Rough figures, taken from calculations and perturbed at random.

Our approximate HSE06 estimate of the E(solute at interface) − E(solute in bulk In$_{0.5}$Al$_{0.5}$As) for O in place of As at the interface of In0.5Al0.5As on In0.5Ga0.5As(001) (1.44×10¹⁴ per cm²) is about 0.0 eV.
Modelling interfacial Br_i in Si$_{0.5}$Ge$_{0.5}$/Si(111) (0.65×10¹⁴/cm²) (remark: another sort of site lies lower; the alloy is an ordered stand-in) with approximate r2SCAN, one finds that the impurity energy at the interface relative to the Si interior is -0.41 eV.
At the approximate r2SCAN level, the impurity energy at the interface relative to the Ge interior for Sn in place of Ge or Si at the interface of Ge on Si(001) (1.69×10¹⁴ per cm²) is 0.02 eV.
Property: impurity energy at the interface relative to the Si interior; system: Sb in place of Ge or Si at the interface of Ge on Si(111) (1.95×10¹⁴ per cm²); approximate r2SCAN value: about -0.02 eV.
The approximate r2SCAN result for the impurity energy at the interface relative to the Ge interior of Se_Ge at the GaAs/Ge(110) heterointerface (1.46×10¹⁴/cm²) is about -0.24 eV.
Approximate HSE06 puts the impurity energy at the interface relative to the Si interior for Na as an interstitial at the interface of Si0.5Ge0.5 on Si(111) (1.95×10¹⁴ per cm²) (remark: the alloy is an ordered stand-in) at -0.14 eV.
The approximate r2SCAN data give the E(solute at interface) − E(solute in bulk GaAs) for Zn_Ga or Zn_In at the In$_{0.25}$Ga$_{0.75}$As/GaAs(001) interface (1.56×10¹⁴/cm²) as about -0.05 eV.
Using approximate HSE06, we find that the impurity energy at the interface relative to the Ge interior for substitutional Mg on Ge or Si sites at the Ge/Si(111) interface (1.95×10¹⁴/cm²) is about 0.1 eV.
Density functional theory with approximate r2SCAN puts the impurity energy at the interface relative to the Si interior for interfacial Cl_i in Si$_{0.75}$Ge$_{0.25}$/Si(110) (1.19×10¹⁴/cm²) (remark: the alloy is an ordered stand-in) at -0.1 eV.
The entry for N_As or N_P at the In$_{0.5}$Ga$_{0.5}$As/InP(001) interface (0.72×10¹⁴/cm²) records the approximate r2SCAN E(solute at interface) − E(solute in bulk InP) as about -0.1 eV.
The E(solute at interface) − E(solute in bulk In$_{0.5}$Al$_{0.5}$P) obtained with approximate HSE06 for substitutional Be on the Al, Ga or In site at the In$_{0.5}$Al$_{0.5}$P/In$_{0.5}$Ga$_{0.5}$P(001) heterointerface (1.55×10¹⁴/cm²) is about -0.16 eV.
Note on Be_Al or Be_Ga at the Al$_{0.25}$Ga$_{0.75}$N/GaN(0001) interface (0.95×10¹⁴/cm²): E(solute at interface) − E(solute in bulk GaN) with approximate r2SCAN is 0.03 eV.
For Te in place of Ge or Si at the interface of Si0.5Ge0.5 on Si(111) (1.95×10¹⁴ per cm²) (remark: the alloy is an ordered stand-in), we find the approximate HSE06 impurity energy at the interface relative to the Si interior to be about -0.1 eV.
The value we adopt for the approximate r2SCAN impurity energy at the interface relative to the Si interior of O_i at the Ge/Si(110) heterointerface (0.8×10¹⁴/cm²) is about -0.09 eV.
